formula, symmetry, method, remark, result
NaIrH2Cl8, P-1, ML-r2SCAN+rVV10, -, effective mass of holes 5.2 m_0
KTaO3/LaAl0.25Y0.75O3 on LaScO3(001), -, an ML model of a dielectric-dependent hybrid+SOC, this method failed a lab check, barrier height for electrons going from KTaO3 to LaAl0.25Y0.75O3 3.01 eV
monoclinic CoPd2Au6Cd9, C2/m, ML-DFT-r2SCAN, -, ħω_p 5.48 eV
(001) orthorhombic Sr3Cu22Rh6 surface, Pmma, ML-DFT-r2SCAN, -, E_surf 1.22 J m-2
(10-1) monoclinic Ca2RhIrO6 surface, C2/m, ML-RPBE, -, DFT (RPBE) adsorption energy for H* -1.15 eV
rhombohedral Ca2Au8Ge, R3, ML-DFT-r2SCAN, -, ħω_p 3.78 eV
(10-10) hexagonal LiPb3SiSe4Br3 surface, P6_3, ML-DFT-r2SCAN, -, E_surf 0.17 J m-2
cubic ZrO2(111)/rhombohedral LaSb5O12(10-11) heterostructure, -, ML-r2SCAN+rVV10 with HSE06 band edges, -, barrier height for holes going from ZrO2 to LaSb5O12 -0.04 eV